# Estimates from a network trained on simulations for known or invented materials

| crystal | space group | system | functional | remark | result |
|---|---|---|---|---|---|
| BaYLiS3 | No. 62 | (101) slab | ML-r²SCAN+rVV10 | - | ionization energy 5.19 eV |
| interface of Al0.875In0.125N with Ga0.75In0.25N (substrate: ZnO(0001)) | - | - | ML-HSE06 + SOC | this method failed a lab check | conduction band lineup (second layer measured from the first layer) -1.28 eV |
| ordered AgI0.5Br0.5O2 | No. 81 | - | ML-DFT (r2SCAN) | without LO-TO splitting | highest phonon wavenumber at q = 0 (without LO–TO splitting) 699 cm⁻¹ |
| MgZnSe2 | Cm | Se on Zn's site | ML-r²SCAN+rVV10 with HSE06 band edges | further charges may be stable | (+/0) donor level above the valence band 0.76 eV |
| TmTaB4 | No. 55 | (211) slab | ML-DFT (r2SCAN) | - | work function 4.01 eV |
| film of Ag(111) on OsB2(210) | - | - | ML-r²SCAN+rVV10 | this method failed a lab check | ideal work of separation (W_sep) 2.28 J m⁻² |
| NaCrF6 | No. 148 | - | ML-r²SCAN+U | - | shear modulus of elasticity 10.5 GPa |
| Cd3Rh–a-SiO2 interface | - | - | ML-DFT (r2SCAN) | a learned potential made the glass; this method failed a lab check | effective work function of the metal on the dielectric 3.75 eV |
| Li4PSnN | No. 63 | - | ML-DFT (r2SCAN) | - | plasma energy ħω_p 2.08 eV |
| CsZnS2 | No. 15 | - | ML-r²SCAN+rVV10 | - | CBM effective mass 0.94 mₑ |
| PrY2As3 | No. 164 | - | ML-hybrid DFT (HSE06) | 4f levels left out | predicted E_g 0.00 eV |
| single-layer Bi2Se3 in contact with Ta(111) | - | - | ML-r²SCAN+rVV10 | - | unrelaxed work of adhesion 5.85 J m⁻² |
| CoTeF6 | No. 64 | - | ML-r²SCAN+U | - | E_f -2.19 eV/atom |
| In4BeAl3 | P4/mmm | - | ML-DFT (r2SCAN) | - | E_f 0.19 eV/atom |
| crystalline Y3AlC4–a-Al2O3 interface | - | - | ML-DFT (r2SCAN) | a learned potential made the glass | unrelaxed W_sep 2.77 J m⁻² |
| Ba3Mn8 | No. 71 | - | ML-DFT (r2SCAN) | - | plasma energy ħω_p 1.60 eV |